InAl2P3 [Cc]
functional: ML-DFT (r2SCAN)
clamped-ion dielectric permittivity ε(∞): 8.1